Estimates from a network trained on simulations (not calculations)

## Pm-3m ZrRh3(110) on Imma Zn2SnO4(001) [spinel (100)], coincidence cell 3
ML-r2SCAN+rVV10 results
remark: this method failed a lab check
W_sep: 2.6 J m-2